Machine-learning estimates, not calculations

[ML-estimated DFT-HSE06] zinc-blende InP (F-43m), Mn_In–B_In center: complex binding energy (energy released on pairing) for B_In× + Mn_In′ ⇌ (B_In–Mn_In)′ = -0.01 eV
[surrogate DFT-HSE06] 2H-WS2, Co_i–Ni_W center: complex binding energy (energy released on pairing) for Ni_W′′ + Co_i× ⇌ (Ni_W–Co_i)′′ = 1.26 eV
[ML-predicted DFT-HSE06] quartz (SiO2) (P3221), H_i–Al_Si center: complex binding energy (energy released on pairing) for Al_Si× + H_i• ⇌ (Al_Si–H_i)• = 0.51 eV
[surrogate DFT-HSE06] c-Si, Cu_i–Au_Si center: complex binding energy (energy released on pairing) for neutral defects = 1.22 eV
[ML-predicted DFT-HSE06] zinc-blende GaAs, Y_Ga–Na_Ga center: complex binding energy (energy released on pairing) for Na_Ga× + Y_Ga× ⇌ (Na_Ga–Y_Ga)× = 0.15 eV
[ML-estimated DFT-HSE06] beta-Si3N4 (P63/m), Te_N–Si_N center: complex binding energy (energy released on pairing) for n-type limit, E_F = E_c = 0.51 eV
[ML-DFT-HSE06] cuprite Cu2O, Si_Cu–Mg_Cu center: complex binding energy (energy released on pairing) for Mg_Cu× + Si_Cu× ⇌ (Mg_Cu–Si_Cu)× = 0.83 eV
[surrogate DFT-HSE06] theta-Al2O3 (C2/m), complex formed by the vanadium interstitial and a silicon substitutional on aluminum: complex binding energy (energy released on pairing) for Si_Al× + vanadium_i× ⇌ (Si_Al–vanadium_i)× = 1.38 eV